Machine-learned estimates follow: all values approximate what the named method would give, and none is a calculation or measurement. Some random noise has been added.

When substitutional Cr on the Ge site immediately neighbouring a single Al interstitial in germanium is treated with surrogate HSE06, the binding energy (cost of moving the two defects far apart, all species neutral) is 1.88 eV.
For a system consisting of F substituting for Si and the Ag-on-Ge substitution in adjacent positions in the SiGe, ordered as zinc blende (the real alloy is random) lattice (remark: all defects neutral), the surrogate HSE06 pairwise binding energy is 2.6 eV.
Note that the surrogate HSE06 pair dissociation energy (energy needed to split the neutral pair into isolated neutral defects) for silicon containing Sc at an interstitial site and one Na atom in an interstitial position as nearest neighbours is 1.3 eV.
Applied to a vacant site bordered by two Be and one P in substitutional positions in silicon, surrogate HSE06 gives the total binding energy (fully separated minus clustered, neutral charge states throughout) as about 4.65 eV.
The surrogate HSE06 functional places the cluster binding energy (isolated neutral vacancy and dopants minus the neutral cluster) for the vacancy-centred TeP2V cluster in germanium at 5.21 eV.
As for a pair of adjacent defects in Ge (Fd-3m) comprising one O atom in place of a host Ge atom and a single Mo interstitial, the binding energy (energy released when two neutral defects form a neutral pair) with surrogate HSE06 comes out at about 2.4 eV.
The value we adopt for the surrogate HSE06 defect-defect binding energy of one Mo atom in an interstitial position directly beside a single Au interstitial in Si (Fd-3m) (remark: all defects neutral) is 0.94 eV.
Entry for germanium containing an extra W atom between lattice sites attached to a dopant-vacancy complex of composition PV: surrogate HSE06 attachment energy (one extra neutral interstitial joining a neutral cluster, positive if bound) = 3.7 eV.
